Machine-learning estimates, not calculations

estimated HSE06 run on MgO (Fm-3m), Al on Mg's site next to C on O's site finished: energy released by the reaction Al_Mg(+1) + C_O(+2) → Al_Mg–C_O(+3) = -0.29 eV
estimated HSE06 run on HfO2 (Pca21), N on O's site next to N on O's site finished: binding energy associated with N_O(-1) + N_O(-1) → N_O–N_O(-2) = -0.22 eV
surrogate HSE06 run on InGaZnO4 (P2/m), Al on Ga's site next to B on Ga's site, an ordered alloy finished: equilibrium binding energy at the conduction band's bottom = 0.03 eV
estimated HSE06 run on wurtzite AlN (P63mc), As atom occupying a N site next to Si in place of one N atom finished: binding energy (positive if they attract) (As_N(+1) + Si_N(+2) → As_N–Si_N(+3)) = 1.51 eV
estimated HSE06 run on zinc-blende ZnS (F-43m), one C atom in place of a host S atom and the Co interstitial on neighbouring sites finished: binding energy in the neutral charge state = 3.86 eV
ML-predicted HSE06 run on wurtzite GaN, Hf substituting for Ga next to a V_N vacancy finished: binding energy associated with Hf_Ga(+1) + v_N(-1) → Hf_Ga–v_N(0) = 1.16 eV
estimated HSE06 run on bixbyite Y2O3, Ca at an Y site next to a Ti atom occupying an Y site finished: binding energy (positive if they attract) (between neutral defects) = 3.6 eV
estimated HSE06 run on ZB GaAs, Hf at a site normally held by Ga in the first coordination shell of Ti occupying one Ga site finished: E_B (neutral) = 0.06 eV
ML-HSE06 run on wurtzite ZnO (P63mc), Na on Zn's site next to Re on Zn's site finished: charge-conserving binding energy for Na_Zn(-1) + Re_Zn(+1) → Na_Zn–Re_Zn(0) = 0.59 eV
surrogate HSE06 run on Hf0.5Zr0.5O2 in hafnia's polar orthorhombic form, with Hf and Zr in alternate (001) planes, nearest-neighbor pair of a Mn_i interstitial and a H interstitial finished: binding energy of the pair in charge state +3 = -0.19 eV
ML-HSE06 run on α-quartz SiO2 (P3221), P_Si-H_i pair finished: binding energy when E_F lies at the valence band's top = -1.18 eV
ML-estimated HSE06 run on corundum (Al2O3), Ag_Al-Cl_O complex finished: equilibrium binding energy at mid-gap = 1.67 eV
ML-predicted HSE06 run on zinc-blende ZnSe, K substituting for Zn paired with a Na atom occupying a Zn site finished: binding energy of the pair in charge state -1 = 0.18 eV
ML-predicted HSE06 run on bulk 2H-MoS2, F at a site normally held by S directly beside the Si-on-Mo substitution finished: pair binding energy (F_S(0) + Si_Mo(-2) → F_S–Si_Mo(-2)) = 0.79 eV
surrogate HSE06 run on HfSiO4 (I41/amd), Sn_Si substitutional defect directly beside the Ta_Si substitutional defect finished: binding energy, neutral complex from neutral partners = 0.14 eV
ML-predicted HSE06 run on GaSb-I, complex of the Ga-on-Sb substitution and one Na atom in place of a host Ga atom at nearest-neighbour separation finished: binding energy (positive if they attract) (Fermi level at the valence band's top) = 0.93 eV
ML-HSE06 run on baddeleyite (ZrO2), single Si atom replacing Zr as a nearest neighbour of one K atom in an interstitial position finished: binding energy (positive if they attract) (Si_Zr(-1) + K_i(+1) → Si_Zr–K_i(0)) = 0.92 eV
estimated HSE06 run on rhombohedral perovskite LaAlO3, Cl on O's site next to La on O's site finished: E_B (neutral) = 0.59 eV
ML-estimated HSE06 run on 4H-SiC (P63mc), Cl on C's site next to Sb on C's site finished: Fermi-level-dependent binding energy at the valence band's top = -1.19 eV
estimated HSE06 run on rutile SnO2 (P42/mnm), In substituting for Sn adjacent to substitutional Ge on the Sn site finished: binding energy (attraction positive) for Ge_Sn(+1) + In_Sn(0) → Ge_Sn–In_Sn(+1) = 0.35 eV
surrogate HSE06 run on germanium, complex of an interstitial O atom and a single Cl interstitial at nearest-neighbour separation finished: binding energy (positive if they attract) (between neutral defects) = 0.51 eV
ML-HSE06 run on diamond cubic Si (Fd-3m), F interstitial paired with an interstitial Mn atom at nearest-neighbour distance finished: complex binding energy, F_i(+1) + Mn_i(0) → F_i–Mn_i(+1) = 1.26 eV
ML-predicted HSE06 run on rutile (TiO2), Cu at a Ti site paired with a Cu atom occupying a Ti site finished: energy released by the reaction Cu_Ti(-3) + Cu_Ti(-2) → Cu_Ti–Cu_Ti(-5) = -0.12 eV
ML-estimated HSE06 run on In0.5Ga0.5As, with In and Ga in alternate (001) planes (the real alloy is mostly random), C on As's site next to Y on In's site finished: binding energy, neutral complex from neutral partners = 0.17 eV
ML-estimated HSE06 run on zinc-blende InP (F-43m), B on In's site next to Mo on In's site finished: complex binding energy, B_In(0) + Mo_In(0) → B_In–Mo_In(0) = 0.04 eV
ML-HSE06 run on wurtzite BeO (P63mc), nearest-neighbor pair of silicon replacing a beryllium atom and a niobium atom occupying a beryllium site finished: binding energy for all-neutral constituents = 1.47 eV
surrogate HSE06 run on C (Fd-3m), single As atom replacing C directly beside the Cr_i defect finished: complex binding energy for total charge 0 = 2.74 eV
surrogate HSE06 run on 2H-WSe2 (P63/mmc), Na_W-V_Se pair finished: binding energy (attraction positive) for Na_W(-2) + v_Se(0) → Na_W–v_Se(-2) = 1.31 eV
ML-predicted HSE06 run on β-Ga2O3 (C2/m), Fe_Ga-Mn_i complex finished: binding energy for E_F pinned at the conduction band's bottom = 0.41 eV
ML-predicted HSE06 run on β-Si3N4, S-on-N substitution immediately neighbouring Nb at a site normally held by Si finished: defect-pair binding energy for Nb_Si(0) + S_N(+1) → Nb_Si–S_N(+1) = 0.61 eV
estimated HSE06 run on fluorite CaF2, complex of Ga in place of one Ca atom and a Mg atom occupying a Ca site finished: binding energy associated with Ga_Ca(+1) + Mg_Ca(0) → Ga_Ca–Mg_Ca(+1) = 0.23 eV
ML-estimated HSE06 run on zinc-blende GaP, vacancy on the Ga site beside Sb substituting for Ga finished: binding energy (positive if they attract) (Sb_Ga(+2) + v_Ga(-3) → Sb_Ga–v_Ga(-1)) = 2.11 eV